crystal; symmetry; functional; root-mean-square Fermi velocity [×10⁵ m/s]
BaGa9Ir4ScSn9; P6/mmm, no. 191; ML-r2SCAN meta-GGA; 4.5
Cr-Rh-Ir compound CrRh6Ir2; C2/m, no. 12; ML-r2SCAN meta-GGA; 3.5
Cu2IrNiTi2Zn2; P-4m2, no. 115; ML-r2SCAN meta-GGA; 3.0
Ca2Rh4Ge3Sb; P-4m2; ML-r2SCAN meta-GGA; 4.8
Tl-Bi-Pd-Pt compound TlBi11Pd3Pt3; Cm, no. 8; ML-r2SCAN meta-GGA; 5.5
La-Zn-Ag compound La11Zn4Ag9; Cmmm, no. 65; ML-r2SCAN meta-GGA; 3.0
Sr-Zn-In compound Sr6ZnIn; I4/mmm, no. 139; ML-r2SCAN meta-GGA; 4.2
hafnium platinum silicide Hf4PtSi4; C2/m, no. 12; ML-r2SCAN meta-GGA; 4.1
Al-In-Pd compound Al3In2Pd13; C2/m, no. 12; ML-r2SCAN meta-GGA; 5.9
Hf-Cu-Ga compound HfCu2Ga4; I4/mmm, no. 139; ML-r2SCAN meta-GGA; 7.5
Ir-Fe-In compound Ir2Fe9In; P4/mmm, no. 123; ML-r2SCAN meta-GGA; 4.1
hafnium iron silicide Hf3Fe2Si4; C2/m, no. 12; ML-r2SCAN meta-GGA; 2.6
barium magnesium gold arsenide Ba2Mg3AuAs4; P-4m2, no. 115; ML-r2SCAN+rVV10; 6.0
hafnium vanadium germanide Hf6VGe2; P-62m, no. 189; ML-r2SCAN meta-GGA; 2.2
TiMn2VP4; P-1; ML-r2SCAN meta-GGA; 2.2
strontium gallium nitride SrGaN; P42/mmc, no. 131; ML-r2SCAN meta-GGA; 6.5
yttrium platinum copper boride Y2Pt6CuB; R-3m, no. 166; ML-r2SCAN meta-GGA; 4.9
Mn2Pd10Ru2Sc2Zr; P3m1, no. 156; ML-r2SCAN meta-GGA; 2.8
Ge5La8Si; I-4, no. 82; ML-r2SCAN meta-GGA; 2.3
BaIn2LaRuZr3; R-3m, no. 166; ML-r2SCAN meta-GGA; 3.1
C5NiRu4; P4/mmm, no. 123; ML-r2SCAN meta-GGA; 4.8
scandium copper silicide ScCu4Si2; P42/mnm, no. 136; ML-r2SCAN meta-GGA; 5.0
Zn-Nb-Rh compound Zn2NbRh3; P-4n2, no. 118; ML-r2SCAN meta-GGA; 3.9
Pd14SbSi2Zn3; I-43m, no. 217; ML-r2SCAN meta-GGA; 4.8